Surrogate-model predictions

* Sn (100)/FeB-type TiB (210) interface: ML-r²SCAN+rVV10 (remark: this method has passed no lab check, and failed one on pairs that react) ideal work of separation (W$_{sep}$) 2.4 J/m2
* GeS (100) (Pnma) covered by ThN (100) (Fm-3m): ML-r²SCAN+rVV10 (remark: this method failed a lab check: work of separation) separation work 1.36 J/m2
* P4/nmm Ta2Se(001) on C2/m In2Si2O7(110): ML-r²SCAN+rVV10 (remark: this method failed a lab check: work of separation) separation work 0.56 J/m2
* ScB$_{12}$ (110) (Fm-3m) covered by PtCoO$_2$ (0001) (R-3m): ML-r²SCAN+rVV10 separation work 5.52 J/m2
* Ir (110) (Fm-3m) covered by VB$_2$ (10-12) (P6/mmm): ML-r²SCAN+rVV10 separation work 5.29 J/m2
* ZnTiO$_3$ (10-14) (R-3) covered by NdAlO$_3$ (10-14) (R-3c): ML-r²SCAN+rVV10 separation work 2.11 J/m2
* SrSn (001) (Cmcm) covered by FePt (101) (P4/mmm): ML-r²SCAN+rVV10 separation work 2.02 J/m2
* CuI (0001)B (P6$_3$mc) covered by AlSb (111)A (F-43m): ML-r²SCAN+rVV10 separation work 0.96 J/m2